# Machine-learning estimates

| compound | symmetry | case | theory | remark | result |
|---|---|---|---|---|---|
| La2ScGa7O14(102) slab | P21/c, No. 14 | from the bulk band edges | ML-r²SCAN | - | ionization potential 5.6 eV |
| DyInAl | P63/mmc | - | ML-r²SCAN | - | bulk modulus 72 GPa |
| 2L-Pd5AlI2 | - | - | ML-r2SCAN+rVV10 | this method failed a lab check | work of separation 0.39 J/m² |
| Zn4Cu3As8Pt(100) slab | Fm-3m, No. 225 | - | ML-r²SCAN | - | work function 4.8 eV |
| amorphous SiO2/HfO2 with an oxide layer of 50% Sn and 50% Te | - | - | ML-r²SCAN | a learned potential made the glass; this method failed a lab check; the HfO2 is largely crystalline | threshold shift -0.41 V |
| WSe2 monolayer/Y(10-10) | - | - | ML-r2SCAN+rVV10 | - | unrelaxed work of separation 1.9 J/m² |
| WMn2B4(010) slab | Imm2, No. 44 | - | an ML model of the study of adsorption in HSE06+D4 (starting from r2SCAN+rVV10's structures) | - | adsorption energy of CO by HSE06+D4 -1.5 eV |
| amorphous Si1O1.45N0.36 on monolayer WSe2 | - | - | ML-r2SCAN with hybrid band edges | a learned potential made the glass; this method failed a lab check | electron barrier 2.1 eV |
| P6422 TaSi2(0001) on Pnma GeS(001) | - | - | ML-r2SCAN+rVV10 | this method failed a lab check | work of separation 1.4 J/m² |
| NaCeTeS | R3m, No. 160 | - | ML-HSE | - | estimated band gap 2.5 eV |
| D03 LaMg3(100)/6H SiC(10-10) Schottky contact | - | - | ML-r2SCAN+rVV10 with HSE06 band edges | this method failed a lab check | electron barrier 1.5 eV |
| amorphous Si73Fe27 oxynitride with 40% N | - | - | ML-r2SCAN+rVV10 | a learned potential made the glass | density 3.2 g/cm³ |
| NaCaTi4PoCl13 | P-1, No. 2 | - | ML-r2SCAN+U+rVV10 | - | mean electron mass 15 electron masses |
| ZrSnSiO6 | P-31c | P on Si's site | ML-HSE | further charges may be stable | transition level above valence band (+1/0) 4.7 eV |
| Cu | Fm-3m | dilute Ge solute | ML-r²SCAN | - | heat of solution from its element 0.1 eV |
| Sr2ZnS3(001) slab | Pnma, No. 62 | from the bulk band edges | ML-HSE | - | ionization potential 5.3 eV |
| melt-quenched amorphous Hf0.25Si0.75 | - | - | ML-r²SCAN | a learned potential made the glass; the modulus is about 15% above a fully relaxed glass's | Young's modulus 118 GPa |
| ScHf2IrPt2InBiAs | Imm2 | - | ML-r²SCAN | - | estimated band gap 0.1 eV |
| La35LuMo6O72 | P1 | - | ML-HSE | - | estimated band gap 3.7 eV |
| TiO2(101) [I41/amd] grown on tetragonal CuGaS2(110) | - | - | ML-r2SCAN+rVV10 | this method failed a lab check | work of separation 0.7 J/m² |
| Rb2ScIn11S19 | Pmmm, No. 47 | - | ML-r2SCAN and r2SCAN+rVV10 | - | electronic permittivity 6.1 |
| amorphous Zn61Zr39 oxide | - | - | ML-r2SCAN+rVV10 | a learned potential made the glass | Young's modulus 110 GPa |
| Fm-3m Pb(100) on I222 Ag2BaSnS4(001) | - | - | ML-r2SCAN+rVV10 | this method failed a lab check | work of separation 0.4 J/m² |
| LiCoAlO4 | Imma | - | ML-r2SCAN+U | - | hole mass 2.4 m_e |